rhombohedral VSnO3 in R-3 was studied in ML-r2SCAN and r2SCAN+rVV10, where its normal-incidence reflectance below the band gap equals 0.18.
Within ML-HSE06, orthorhombic ordered PbHf0.2Ti0.8O3 in Cmm2 is found to have a normal-incidence reflectance below the band gap of 0.16.
tetragonal ordered SrZn0.5Hg0.5O2 in P4/mmm was studied in ML-HSE06, where its normal-incidence reflectance below the band gap equals 0.11.
Within ML-r2SCAN, cubic zinc fluoride in Fm-3m is found to have a normal-incidence reflectance below the band gap of 0.049.